{"formula": "MgHfN2 (110) surface", "sg": "Pna2_1, no. 33", "xc": "ML-r2SCAN+rVV10", "E_vac − E_VBM [eV]": 3.95}
{"formula": "Ga3Cl7 (010) surface", "sg": "Pna2_1, no. 33", "xc": "ML-r2SCAN", "E_vac − E_VBM [eV]": 7.69}
{"formula": "Ca2BiAgF8 (102) surface", "sg": "I4/mmm, no. 139", "xc": "ML-r2SCAN", "E_vac − E_VBM [eV]": 6.08}
{"formula": "RbTlTe5 (010) surface", "sg": "Cmcm, no. 63", "xc": "ML-r2SCAN+rVV10", "E_vac − E_VBM [eV]": 3.89}
{"formula": "Ba3Y6Ti2S16", "sg": "Pnma", "case": "(210) surface", "xc": "ML-r2SCAN+rVV10", "E_vac − E_VBM [eV]": 5.40}
{"formula": "Y3Sc5N8 (001) surface", "sg": "Imm2, no. 44", "xc": "ML-r2SCAN+rVV10", "E_vac − E_VBM [eV]": 3.42}
{"formula": "ZnAlMoO4 (210) surface", "sg": "P4_2/mnm, no. 136", "xc": "ML-r2SCAN", "E_vac − E_VBM [eV]": 4.34}
{"formula": "Mg6N2Se3 (11-20) surface", "sg": "R-3c, no. 167", "xc": "ML-r2SCAN", "E_vac − E_VBM [eV]": 4.78}
{"formula": "Sr3CrN4 (10-1) surface", "sg": "P2/m, no. 10", "xc": "ML-r2SCAN", "E_vac − E_VBM [eV]": 2.29}
{"formula": "Cs3Cd2VS6", "sg": "C2/c", "case": "(311) surface", "xc": "ML-r2SCAN", "E_vac − E_VBM [eV]": 4.50}
{"formula": "ZrIrBi (110) surface", "sg": "F-43m, no. 216", "xc": "ML-r2SCAN+rVV10", "E_vac − E_VBM [eV]": 4.02}
{"formula": "C17H21N", "sg": "P-1", "case": "(111) surface", "xc": "ML-r2SCAN", "E_vac − E_VBM [eV]": 4.89}
{"formula": "CdInO(BO3)", "sg": "Pnma, no. 62", "case": "(112) surface plane", "xc": "ML-r2SCAN", "E_vac − E_VBM [eV]": 6.33}
{"formula": "HgBe3O4 (101) surface", "sg": "Cm, no. 8", "xc": "ML-r2SCAN", "E_vac − E_VBM [eV]": 6.13}
{"formula": "Ca5P3H", "sg": "P63/mcm", "case": "(0001) surface", "xc": "ML-r2SCAN+rVV10", "E_vac − E_VBM [eV]": 2.71}
{"formula": "C4H21NO6 (10-2) surface", "sg": "P2_1/m, no. 11", "xc": "ML-r2SCAN+rVV10", "E_vac − E_VBM [eV]": 5.59}
{"formula": "CuGaSi2As4 (010) surface", "sg": "Pc, no. 7", "xc": "ML-r2SCAN", "E_vac − E_VBM [eV]": 5.01}
{"formula": "AlPoI", "sg": "Pnma", "case": "(010) surface", "xc": "ML-r2SCAN+rVV10", "E_vac − E_VBM [eV]": 5.93}
{"formula": "SrCaCl4", "sg": "P4/nnc", "case": "(100) surface", "xc": "ML-r2SCAN+rVV10", "E_vac − E_VBM [eV]": 7.62}
{"formula": "BiGa7(BF4)8 (100) surface", "sg": "I-42m, no. 121", "xc": "ML-r2SCAN", "E_vac − E_VBM [eV]": 6.05}
{"formula": "Cd3ZnS4 (211) surface", "sg": "P-43m, no. 215", "xc": "ML-r2SCAN", "E_vac − E_VBM [eV]": 5.99}
{"formula": "KCaPSe4 (013) surface", "sg": "Pnma, no. 62", "xc": "ML-r2SCAN+rVV10", "E_vac − E_VBM [eV]": 5.09}
{"formula": "Al2MoO6 (110) surface", "sg": "P4_2/mnm, no. 136", "xc": "ML-r2SCAN+U", "E_vac − E_VBM [eV]": 7.66}
{"formula": "RbNaSbOF5 (110) surface", "sg": "Pna2_1, no. 33", "xc": "ML-r2SCAN", "E_vac − E_VBM [eV]": 7.07}
{"formula": "Li2GaAlO4 (11-1) surface", "sg": "P2/m, no. 10", "xc": "ML-r2SCAN", "E_vac − E_VBM [eV]": 5.92}
{"formula": "Sr2Mg(AsO4)2 (0001) surface", "sg": "R-3m, no. 166", "xc": "ML-r2SCAN", "E_vac − E_VBM [eV]": 5.10}
{"formula": "SnGeW2O8", "sg": "P-421m", "case": "(101) surface", "xc": "ML-r2SCAN", "E_vac − E_VBM [eV]": 5.39}
{"formula": "SbAs3Se10 (111) surface", "sg": "P4_2/mnm, no. 136", "xc": "ML-r2SCAN", "E_vac − E_VBM [eV]": 5.55}
{"formula": "K2FeGeO4", "sg": "C2221", "case": "(110) surface", "xc": "ML-r2SCAN", "E_vac − E_VBM [eV]": 2.47}
{"formula": "YGaTeO6 (001) surface", "sg": "P2_1, no. 4", "xc": "ML-r2SCAN", "E_vac − E_VBM [eV]": 6.84}
{"formula": "InOF (100) surface", "sg": "Pnma, no. 62", "xc": "ML-r2SCAN", "E_vac − E_VBM [eV]": 7.62}
{"formula": "C6H8MnN10O2 (001) surface", "sg": "Aea2, no. 41", "xc": "ML-r2SCAN+rVV10", "E_vac − E_VBM [eV]": 4.78}